Calculated results with some random noise added

bixbyite In2O3 [Ia-3], substitutional Hf on the In site and the Si-on-In substitution side by side
functional: approximate HSE06
neutral complex dissociation energy: -0.61 eV

rock-salt MgO, B_Mg-Li_Mg pair
functional: approximate HSE06
charge-neutral pair binding energy: 6.49 eV

silicon, In_Si substitutional defect and interstitial C on neighbouring sites
functional: approximate HSE06
pair binding energy (In_Si(-1) + C_i(+1) → In_Si–C_i(0)): 0.85 eV

monoclinic HfO2, substitutional barium on the hafnium sublattice paired with sulfur substituting for oxygen
functional: approximate HSE06
equilibrium binding energy at mid-gap: 0.64 eV

4H-SiC, Al_Si-Al_Si complex
functional: approximate HSE06
pair binding energy for a Fermi level at the valence band's top: 0.28 eV

wurtzite AlN, substitutional Zn on the Al site and substitutional Li on the Al site side by side
functional: approximate HSE06
binding energy (positive if they attract) (Li_Al(+1) + Zn_Al(0) → Li_Al–Zn_Al(+1)): 0.13 eV

wurtzite GaN [P63mc], Al_Ga-F_i complex
functional: approximate HSE06
remark: Al_Ga–F_i can rearrange into a lower defect; F_i can rearrange into a lower defect
defect-pair binding energy for Al_Ga(0) + F_i(+1) → Al_Ga–F_i(+1): 0.24 eV

bulk 2H-WS2, one Cl atom in place of a host S atom and the Ta_W substitutional defect on neighbouring sites
functional: approximate HSE06
charge-neutral pair binding energy: 2.1 eV

α-Al2O3, complex of Ga at an Al site and a La_Al substitution
functional: approximate HSE06
energy released by the reaction Ga_Al(0) + La_Al(+2) → Ga_Al–La_Al(+2): -0.17 eV

orthorhombic Si2N2O, complex of the O vacancy and a vacant O site
functional: approximate HSE06
energy gain upon v_O(0) + v_O(+2) → v_O–v_O(+2): 0.28 eV

monoclinic ZrO2 [P21/c], C_O-Y_Zr complex
functional: approximate HSE06
pair binding energy at total charge -1: -0.2 eV

zinc-blende ZnS [F-43m], complex of Al at a Zn site and a vacancy on the S site
functional: approximate HSE06
binding energy (positive if they attract) (Al_Zn(+1) + v_S(+2) → Al_Zn–v_S(+3)): -1.67 eV

β-Ga2O3 [C2/m], F on the O sublattice immediately neighbouring the F-on-O substitution
functional: approximate HSE06
binding energy for all-neutral constituents: 0.06 eV

β-Si3N4, O on N's site next to interstitial O
functional: approximate HSE06
remark: the host may rearrange around O_i(-2)
defect-pair binding energy for O_N(+1) + O_i(-2) → O_N–O_i(-1): 3.51 eV

A-La2O3, Hf_La substitutional defect as a nearest neighbour of substitutional Sr on the La site
functional: approximate HSE06
remark: a level of Hf_La(0) may be missing
binding energy (attraction positive) for Hf_La(0) + Sr_La(-1) → Hf_La–Sr_La(-1): 0.34 eV

α-SnO [P4/nmm], Ga atom occupying a Sn site next to an O vacancy
functional: approximate HSE06
binding energy (attraction positive) for Ga_Sn(-1) + v_O(+2) → Ga_Sn–v_O(+1): 0.45 eV

HfZrO4 [Pc], complex of the La-on-Zr substitution and a single Ga atom replacing Hf at nearest-neighbour separation, an ordered alloy
functional: approximate HSE06
remark: some electrons of Ga_Hf–La_Zr(-4) may be the host's own; the host may rearrange around Ga_Hf–La_Zr(-4); some electrons of Ga_Hf(-3) may be the host's own; the host may rearrange around Ga_Hf(-3)
binding energy for E_F pinned at the conduction band's bottom: -0.33 eV

bixbyite Y2O3, Zr on the Y site next to a V_Y vacancy
functional: approximate HSE06
remark: the host may rearrange around Zr_Y–v_Y(+1)
binding energy associated with Zr_Y(+1) + v_Y(0) → Zr_Y–v_Y(+1): 0.35 eV

zinc-blende AlAs [F-43m], complex of Be substituting for Al and substitutional Si on the Al sublattice
functional: approximate HSE06
binding energy with pair and constituents neutral: 2.26 eV

rhombohedral LaAlO3 [R-3c], nearest-neighbour configuration of substitutional N on the O site and Ca at a site normally held by La
functional: approximate HSE06
energy gain upon Ca_La(-1) + N_O(0) → Ca_La–N_O(-1): 0.02 eV

tetragonal SrTiO3, La_Sr-Nb_Ti pair
functional: approximate HSE06
remark: sensitive to the host's soft mode; the perfect host can distort, which the reference lacks
binding energy evaluated at the host's own trapped hole's level: 0.06 eV

crystalline InGaZnO4, with Ga and Zn ordered in rows, complex of an Al atom occupying a Ga site and Mg at a Zn site
functional: approximate HSE06
binding energy with pair and constituents neutral: -0.08 eV

alpha-quartz GeO2, nearest-neighbor pair of phosphorus replacing a germanium atom and an aluminum atom occupying a germanium site
functional: approximate HSE06
binding energy (attraction positive) for Al_Ge(-1) + P_Ge(+1) → Al_Ge–P_Ge(0): 1.01 eV

diamond, Al_C-Sn_C pair
functional: approximate HSE06
binding energy (positive if they attract) (Al_C(0) + Sn_C(0) → Al_C–Sn_C(0)): 0.72 eV

α-quartz SiO2, complex of substitutional B on the Si sublattice and a Ge_Si substitution
functional: approximate HSE06
defect-pair binding energy for B_Si(+1) + Ge_Si(0) → B_Si–Ge_Si(+1): -0.27 eV

2H-WSe2, Ta occupying one W site directly beside O occupying one Se site
functional: approximate HSE06
binding energy (positive if they attract) (O_Se(0) + Ta_W(-1) + h⁺ → O_Se–Ta_W(0)): 0.28 eV

wurtzite ZnO [P63mc], complex of the Na-on-Zn substitution and N on the O sublattice at nearest-neighbour separation
functional: approximate HSE06
remark: the host may rearrange around N_O(+3); a level of Na_Zn may be missing
binding energy associated with N_O(+3) + Na_Zn(-1) → N_O–Na_Zn(+2): 2.27 eV

zinc-blende GaAs, first-neighbour pair formed by a single Cu atom replacing Ga and one As atom in place of a host Ga atom
functional: approximate HSE06
energy released by the reaction As_Ga(+1) + Cu_Ga(-2) → As_Ga–Cu_Ga(-1): 1.43 eV

HfSiO4 [I41/amd], H at an interstitial site as a nearest neighbour of a single O vacancy
functional: approximate HSE06
binding energy (positive if they attract) (v_O(0) + H_i(-1) → v_O–H_i(-1)): 0.47 eV

h-BN [P63/mmc], one Si atom in place of a host B atom and the B monovacancy on neighbouring sites
functional: approximate HSE06
remark: v_B can rearrange into a lower defect
energy lowering upon pairing, Si_B(+1) + v_B(-1) → Si_B–v_B(0): 2.39 eV

cubic Sc2O3, complex of the Al-on-Sc substitution and substitutional Al on the Sc site at nearest-neighbour separation
functional: approximate HSE06
binding energy (positive if they attract) (Al_Sc(0) + Al_Sc(+1) → Al_Sc–Al_Sc(+1)): 0.56 eV